# Properties predicted by machine learning for materials that may not exist

Calculations on TiAcCu4In2 in P4/mmm with ML-r2SCAN yield a real dielectric function ε$_1$(633 nm) of 1.
With ML-r2SCAN, we obtain for TiTa$_3$Os$_4$Ir$_4$Zn$_3$Al in P$\bar{4}$3m, no. 215 a real dielectric function ε$_1$(633 nm) of 22.
Calculations on NiGe3 in P4/mmm with ML-r2SCAN yield a real dielectric function ε$_1$(633 nm) of -12.
Calculations on TbAuGe in Pnma with ML-r2SCAN yield a real dielectric function ε$_1$(633 nm) of 10.
Calculations on SrPd2Zn in P63/mmc with ML-r2SCAN yield a real dielectric function ε$_1$(633 nm) of -3.
With ML-r2SCAN, we obtain for ScZn intermetallic in Fd$\bar{3}$m, no. 227 a real dielectric function ε$_1$(633 nm) of -1.
With ML-r2SCAN, we obtain for Sr$_4$Zn$_3$Si$_{20}$ (strontium zinc silicide) in Pm$\bar{3}$n, no. 223 a real dielectric function ε$_1$(633 nm) of 11.
With ML-r2SCAN, we obtain for ZrRh$_4$Zn$_2$Sn intermetallic in P4/mmm, no. 123 a real dielectric function ε$_1$(633 nm) of 10.
Calculations on Y$_{12}$Cu$_6$SnPd$_2$Pt in Cm, no. 8 with ML-r2SCAN yield a real dielectric function ε$_1$(633 nm) of -5.
Calculations on Al$_{11}$S$_{16}$ (aluminum sulfide) in P$\bar{4}$m2, no. 115 with ML-r2SCAN yield a real dielectric function ε$_1$(633 nm) of 4.
With ML-r2SCAN, we obtain for Pt$_2$RhIn intermetallic in P4/mmm, no. 123 a real dielectric function ε$_1$(633 nm) of -2.
Calculations on BaAu$_5$In$_2$ intermetallic in Immm, no. 71 with ML-r2SCAN yield a real dielectric function ε$_1$(633 nm) of -13.
With ML-r2SCAN+rVV10, we obtain for Ba$_2$Ca$_4$Si$_3$Pd$_3$ in P4/mmm, no. 123 a real dielectric function ε$_1$(633 nm) of 2.
Calculations on YPt$_5$Rh$_2$ intermetallic in I4/mmm, no. 139 with ML-r2SCAN yield a real dielectric function ε$_1$(633 nm) of -11.
With ML-r2SCAN, we obtain for LaCuPF in P4/nmm a real dielectric function ε$_1$(633 nm) of 16.
With ML-r2SCAN, we obtain for YPd$_2$GaAu intermetallic in P4/nmm, no. 129 a real dielectric function ε$_1$(633 nm) of -7.
With ML-r2SCAN, we obtain for Y$_{11}$In$_{14}$Co$_6$Pt$_3$ intermetallic in Pmmn, no. 59 a real dielectric function ε$_1$(633 nm) of 1.
Calculations on Sc$_6$NiZn$_2$ intermetallic in P$\bar{6}$2m, no. 189 with ML-r2SCAN yield a real dielectric function ε$_1$(633 nm) of -2.
With ML-r2SCAN, we obtain for Sr$_2$Rh$_4$GaP$_3$ (strontium rhodium gallium phosphide) in P$\bar{4}$m2, no. 115 a real dielectric function ε$_1$(633 nm) of -5.
With ML-r2SCAN, we obtain for VCoIrB (vanadium cobalt iridium boride) in F$\bar{4}$3m, no. 216 a real dielectric function ε$_1$(633 nm) of 17.
With ML-r2SCAN, we obtain for SrAg$_6$Zn$_6$ intermetallic in Immm, no. 71 a real dielectric function ε$_1$(633 nm) of -20.
Calculations on CaPt$_6$SiP$_3$ in P$\bar{6}$m2, no. 187 with ML-r2SCAN yield a real dielectric function ε$_1$(633 nm) of 3.
Calculations on TlScF$_2$ (thallium scandium fluoride) in R$\bar{3}$m, no. 166 with ML-r2SCAN+U+rVV10 yield a real dielectric function ε$_1$(633 nm) of -2.
With ML-r2SCAN, we obtain for Bi5P6 in Immm a real dielectric function ε$_1$(633 nm) of 0.